{"compound": "a-Zn–Sn–In–O (20.3 at.% Zn, 13.3 at.% Sn, 7.9 at.% In and 58.6 at.% O)", "method": "ML-r2SCAN+rVV10", "remark": "a learned potential made the glass", "Young's modulus [GPa]": 111}
{"compound": "cubic V (110)/tetragonal Mg₂NF (001) stack", "method": "ML-r2SCAN+rVV10 with HSE06 band edges", "remark": "this method failed a lab check", "electron barrier [eV]": 0.89}
{"compound": "cubic BeS (110)/tetragonal CuInS₂ (110)", "method": "ML-r2SCAN+rVV10 with HSE06 band edges", "valence offset (film less substrate) [eV]": -1.34}
{"compound": "CdSbAs", "space_group": "Pna21", "system": "at 300 K", "method": "ML-r²SCAN", "isotopically pure lattice thermal conductivity [W/(m K)]": 3.4}
{"compound": "Ir(001) on Si-ended CoSi(111) (FeSi structure)", "method": "ML-r2SCAN+rVV10", "remark": "this method failed a lab check", "work of separation [J/m²]": 4.74}
{"compound": "monolayer MoSe₂ on a Pd (110) electrode", "method": "ML-r2SCAN+rVV10 with HSE06 band edges", "remark": "this method failed a lab check", "electron barrier [eV]": 0.97}
{"compound": "BaAu3As", "space_group": "I4mm", "method": "ML-r²SCAN", "shear modulus [GPa]": 20.1}
{"compound": "BaTeO2(SO4)", "space_group": "P21", "system": "(100) surface, from the bulk band edges", "method": "ML-r²SCAN", "ionization energy [eV]": 7.16}
{"compound": "ZrAlB₄", "space_group": "P6/mmm, no. 191", "method": "ML-GGA-PBEsol", "predicted band gap [eV]": 0.00}
{"compound": "orthorhombic SrV₂O₆ (100)/cubic BeAl₂O₄ (110) interface", "method": "ML-r2SCAN+rVV10", "remark": "this method failed a lab check", "work of separation [J/m²]": 0.69}
{"compound": "Cu5Mn2O10", "space_group": "P-1", "method": "ML-r2SCAN+U", "electron effective mass [electron masses]": 6.3}
{"compound": "Pm-3m K3OI(100) on P21/m HfSe3(001)", "method": "ML-r2SCAN+rVV10 with HSE06 band edges", "valence offset (film less substrate) [eV]": -0.02}